Approximate values from a learned model for known or invented materials (not simulated directly):

[ML-r2SCAN] NNi₆Sn in P4/mmm: formation energy with spin-orbit coupling = -0.06 eV/atom
[ML-r2SCAN+rVV10] SrThAs2 in R-3m: estimated band gap with spin-orbit coupling = 0.58 eV
[ML-r2SCAN+rVV10] IrSr₄ in Cmmm: elastic constant (C33) = 31 GPa
[ML-r2SCAN+rVV10 shifted to the HSE06 gap] C₅H₄N₄Sb in P2₁/c: onset of direct absorption at 10 per μm = 3.59 eV
[ML-r2SCAN with HSE06 band edges] Cd₃SiO₅ in P4/nmm, point defect F_O, defect formation energy minimized over growth conditions (remark: further charges may be stable): formation energy with Fermi level at valence band top (charge 0) = -0.09 eV
[ML-r2SCAN] Pd₅Ga₈ThY₂La₄ in P-6m2: states at the Fermi level = 0.609 per eV per atom
[ML-r2SCAN] Sc₂Ba₂O₅ in C2/c: refractive index = 1.91
[ML-r2SCAN] MgAgScLa in I-4: interband ε2 (1.5 eV) = 21.6
[ML-r2SCAN+U and HSE06] VAl₂MgO₆ in P1: refractive index = 1.96
[ML-HSE06] Sc₂LaTl₃S₆ in C2/m: estimated least direct gap with spin-orbit coupling = 2.41 eV
[ML-r2SCAN] Rh₁₃Cu₃Ta₈ in P-3c1: reflectance (550 nm) = 53.5 %
[ML-r2SCAN] Al₄CaCdO₈ in Imm2: zero point energy = 81 meV/atom